ML-r2SCAN+rVV10 with HSE06 band edges predicts that BaSnO3(100) contacted by HoTl(110) (remark: this method failed a lab check; 4f levels left out) has an electron barrier of -0.81 eV.

ML-r2SCAN+rVV10 with HSE06 band edges predicts that Nb2Se9(001) contacted by Zr(0001) (remark: this method failed a lab check) has an electron barrier of 0.54 eV.

ML-r2SCAN+rVV10 with HSE06 band edges gives Ca2Sn(100) contacted by Al(100), coincidence cell 4 (remark: this method failed a lab check) an electron barrier of 0.35 eV.

ML-r2SCAN+rVV10 with HSE06 band edges predicts that Fe2O3(01-12) contacted by In(101) (remark: this method failed a lab check) has an electron barrier of 1.04 eV.

ML-r2SCAN+rVV10 with HSE06 band edges gives WSe2(0001) contacted by Pt(110) (remark: this method failed a lab check) an electron barrier of 0.76 eV.

ML-r2SCAN+rVV10 with HSE06 band edges gives hexagonal MoS2(0001) contacted by TaSe3(10-1) (remark: this method failed a lab check) an electron barrier of 0.87 eV.

ML-r2SCAN+rVV10 with HSE06 band edges gives triclinic HfZrO4(110) [baddeleyite (110)] contacted by Pm(0001) (remark: this method failed a lab check; 4f levels left out) an electron barrier of 0.73 eV.

ML-r2SCAN+rVV10 with HSE06 band edges gives Zn2SnO4(001) [spinel (100)] contacted by ScRh3(100) (remark: this method failed a lab check) an electron barrier of -0.08 eV.